Surrogate-model predictions

Calculations on Cu on Hf's site next to Zr on Hf's site in baddeleyite-type HfO2 with ML-predicted HSE06 (remark: shallow levels aren't counted) yield a thermodynamic charge transition level (0/-1) from the valence band of 0.94 eV.
With ML-predicted r2SCAN, we obtain for the -1 state of substitutional As on the C sublattice diffusing with a C vacancy in SiC (4H) an activation energy for migration of 4.38 eV.